Estimates, from a fitted model

ML-estimated enthalpy of formation from the elements [eV/at.]:
K$_4$Bi$_2$Mo$_2$O$_{11}$, -1.94
Ni2AsHO5, -1.37
KAg$_2$ClO (No. 221), -0.95
La$_{0.3}$Ce$_{0.7}$O$_{1.9}$ (No. 225), -3.79
CsAsBr$_2$O$_4$, -1.15
EuS$_2$, -1.84
K2Sn6O13, -1.97
MgSc$_2$O$_4$, -3.69
Te2SiO6, -1.76
CeY$_3$TeCl$_{10}$, -2.53
SrAlNi4, -0.31
Cd$_4$MnO$_5$ (No. 186), -1.45
Fe$_3$CrO$_6$, -1.88
SrSc2, -0.02
ZrAg$_2$S$_3$ (No. 15), -0.93
TeAs$_3$, -0.04
La$_2$Ni$_{17}$, -0.18
PrOF (R-3m), -4.15
CeEu$_2$AsSO$_6$, -2.87
Ti$_2$IrO$_6$, -2.44
V$_2$S$_3$, -1.12
EuBr$_3$, -2.03
AlS, -1.22
ClBrO$_3$, -0.07
CoZn$_2$, -0.10
HfFe, -0.29
NaSr$_2$Br$_5$, -2.31
SnTi2O6, -2.82
Mg$_2$Pd, -0.51
CO$_4$Se$_4$Cl$_2$, -0.48
Gd$_4$Mn$_3$Sn$_6$, -0.60
TlP, 0.00